These calculated values have been blurred a little, so none is exact

Within approximate HSE06, N on O's site next to interstitial H in monoclinic HfO2 is found to have a reaction energy gain for N_O(-1) + H_i(+1) → N_O–H_i(0) of 0.69 eV.
Within approximate HSE06, the nearest-neighbour pair of Sn substituting for Si and the Si monovacancy in diamond cubic Si is found to have a binding energy (positive if they attract) (Sn_Si(0) + v_Si(+1) → Sn_Si–v_Si(+1)) of 1.23 eV.